Surrogate-model predictions

Compound, System, Functional, Remark, Result
monoclinic hafnium oxide, silver at the hafnium position adjacent to silicon at the hafnium position (Ag(Hf)–Si(Hf)), ML-predicted HSE06, -, binding energy (positive if they attract) (Ag_Hf(0) + Si_Hf(+1) → Ag_Hf–Si_Hf(+1)) 0.95 eV
silicon, "interstitial vanadium diffusion, 3+ charge state", ML-estimated HSE06, -, migration barrier 1.38 eV
4H-silicon carbide, chlorine at the carbon position adjacent to palladium at the silicon position (Cl(C)–Pd(Si)), surrogate HSE06, shallow levels aren't counted, transition level above valence band (+2/+1) 0.97 eV